rhombohedral intermetallic CoAu<sub>4</sub>Al<sub>3</sub> (space group R-3m) / ML-DFT (r2SCAN) / N(E<sub>F</sub>) including spin-orbit coupling: 0.263 per eV per atom
trigonal intermetallic Ti<sub>7</sub>Mn<sub>2</sub>ZnCo (space group P3) / ML-DFT (r2SCAN) / N(E<sub>F</sub>) including spin-orbit coupling: 0.78 per eV per atom